{"formula": "Ba0.5Sr0.5ZrO3/BaZrO3 heterostructure, strained to BaZrO3 (001)", "xc": "an ML model of a dielectric-dependent hybrid+SOC", "remark": "this method failed a lab check", "valence band lineup (Ba0.5Sr0.5ZrO3 measured from BaZrO3) [eV]": -0.09}
{"formula": "K2Li2LaHoCo2H16", "sg": "P-1", "xc": "ML-HSE06 hybrid DFT", "remark": "4f levels left out", "estimated band gap [eV]": 3.53}